Estimates, from a fitted model

In the case of monoclinic SrSb (P21/c, no. 14), the room-temperature ML-estimated highest phonon frequency is 20.9 meV.
In the case of BaCoSbF, the room-temperature ML-estimated highest phonon frequency is 37.4 meV.
In the case of Eu0.8Y0.2GaO3, the room-temperature ML-estimated highest phonon frequency is 87.6 meV.